Output of a DFT surrogate for possibly hypothetical materials.

crystal, symmetry, case, functional, remark, result
Sc3SeS2, "Pm, no. 6", "neutral selenium vacancy (VSe), selenium chemical potential at its upper limit", ML-DFT-r2SCAN, -, E_f 4.05 eV
K3ScP2O8, "P-3, no. 147", -, ML-DFT-r2SCAN, -, ε_inf 2.70
SbO2(OH), P21/c, -, ML-DFT-r2SCAN, -, hole effective mass mh* 6.3 m0
Sr6CoFeB6O18, "P-1, no. 2", -, ML-r2SCAN+U, -, electron band mass 39 m0
Ba5Ra5Al2Ga2As2, P-3m1, -, ML-DFT-r2SCAN, -, ΔEf -0.54 eV per atom
Pd15S2, P-4m2, -, ML-r2SCAN+rVV10, -, ΔEf -0.09 eV per atom
Mo(110)/LiF(001), -, -, ML-r2SCAN+rVV10, this method failed a lab check, separation work 0.37 J m⁻²
Cu6MnSrK4F24, "Pmn21, no. 31", -, ML-DFT-r2SCAN, -, estimated E_gap 0.21 eV
manganese ditelluride(010), "Pnnm, no. 58", -, ML-DFT-r2SCAN, -, ΔE_H* (r2SCAN) 0.59 eV
cadmium pyroborate(001), "P212121, no. 19", -, ML-DFT-r2SCAN, -, surface energy per unit area 0.79 J m⁻²
InPaO4, Cc, at 300 K, ML-DFT-r2SCAN, -, lattice thermal conductivity κ_pure of isotopically pure material 5.5 W/(m·K)
(HfO2)0.883(Nb2O5)0.095(Al2O3)0.022 glass, -, -, ML-DFT-r2SCAN, a learned potential made the glass, dielectric constant κ (static) 19.6